Estimates, from a fitted model

For each compound: ML-estimated lattice thermal conductivity [W/(m K)]; ML-estimated thermal conductivity [W/(m K)]; ML-estimated Hill shear modulus [GPa]; ML-estimated Vickers hardness H_V [GPa]
LaCu0.8245Ag0.1455Sb2: 2.2, 16, 30.4, 2.6
Be2 Ca1 Sb2: 7.5, 7.3, 32.1, 4.2
Ag1 Mn1 Sb2: 1.1, 11, 24.2, 1.7
Ag3 Al3 Bi6 Cu3 P11: 1.6, 1.6, 27.7, 3.2
F-43m ZrCo0.95Ir0.05Sb: 12, 14, 82, 8.0
Ba2TmReO6: 4.7, 3.1, 72, 10
CuIn₀.₄₆Al₀.₅₄Te₂: 4.3, 3.0, 22.1, 2.3
Bi2 Yb1 Zn2 (P-3m1): 2.1, 1.9, 19.1, 1.7
N5 Ta1 Y2 Zr1: 4.9, 4.5, 111, 15
Gd1 Nd3 S5: 2.3, 3.5, 37.6, 3.4
Nb₀.₈CoTe₀.₃Sb₀.₇: 3.8, 4.7, 61, 6.6
Mo1 O1 Se1: 25, 21, 45.7, 6.2
Cu1 Gd1 O1 Se1 (P4/nmm): 2.0, 2.1, 37.6, 3.6
Ba1 Pr2 Se4: 1.5, 1.1, 27.8, 2.4
CoNiS2: 16, 15, 44.3, 3.0
BaAs₁.₉Ni₂P₀.₁: 3.1, 14, 30.3, 3.7